A fitted model's guesses for known or invented materials (not calculations):

We ran ML-r2SCAN+rVV10 with HSE06 band edges on La$_2$Pd$_2$O$_5$(110) [P4$_2$/m] covered by LiZnP(110) [F$\bar{4}$3m] and found that its valence band offset E$_v$(LiZnP) − E$_v$(La$_2$Pd$_2$O$_5$) is 1.7 eV.
When Se$_{70}$Ge$_{16}$Si$_7$Sb$_7$ glass is calculated with ML-r2SCAN+rVV10 (remark: a learned potential made the glass), the Young modulus is 14 GPa.
We ran ML-r2SCAN+rVV10 with HSE06 band edges on the Cu(111)–La$_2$SiO$_5$($\bar{1}$01) interface and found that its Schottky barrier height for electrons is 2.8 eV.
When the Si_Li–Li_Si double antisite in tetragonal lithium silicide LiSi (P4/mmm, tetragonal) (charge: 0) is calculated with ML-r²SCAN, the defect formation energy E$_{form}$ of a closely spaced antisite pair is 1.5 eV.